{"compound": "crystalline Ni3Al/amorphous HfO2 interface, interfacial oxygen 4.5 nm⁻²", "method": "ML-DFT-r2SCAN", "remark": "a learned potential made the glass", "unrelaxed W_sep [J m⁻²]": 3.21}
{"compound": "tetragonal TiSb2(101) on a tetragonal Pt2Si(100) substrate", "method": "ML-r²SCAN+rVV10", "remark": "this method failed a lab check", "W_sep [J m⁻²]": 2.23}
{"compound": "In0.5625Ga0.4375As0.9375P0.0625/InAs, (001) orientation, at the in-plane lattice constant of InP", "method": "ML-HSE06 with spin–orbit coupling", "remark": "this method failed a lab check", "valence band discontinuity ΔEv (positive if higher in In0.5625Ga0.4375As0.9375P0.0625) [eV]": -0.16}
{"compound": "Cd2Hg2MgTe5", "space_group": "Cm", "method": "ML-DFT-r2SCAN", "me* [m_e]": 0.080}
{"compound": "Co (cobalt)", "space_group": "P6/mmm", "system": "dilute Sn solute", "method": "ML-DFT-r2SCAN", "heat of solution ΔH_sol from the pure element [eV]": 0.72}
{"compound": "Ge4O25Re2V4", "space_group": "P-1", "method": "ML-r²SCAN+rVV10", "formation energy from the elements [eV/atom]": -2.04}
{"compound": "MoSi2(110)/1L-GaTe junction", "method": "ML-r²SCAN+rVV10 with HSE06 band edges", "remark": "this method failed a lab check", "n-type barrier height [eV]": 0.49}
{"compound": "V3Si on SiGe(110)", "method": "ML-r²SCAN with HSE06 band edges", "remark": "this method failed a lab check", "n-type barrier height [eV]": 0.60}